Surrogate-model predictions for materials that may not exist (not first-principles results)

Formula	Functional	Remark	Result
antimony in copper at 650 K	ML-r²SCAN	-	segregation free energy at grain boundaries (ΔF_seg) -0.72 eV
P3121 IrGe4(0001) on R-3m CaCN2(01-12)	ML-r2SCAN+rVV10 with HSE06 band edges	this method failed a lab check	n-type SBH 2.46 eV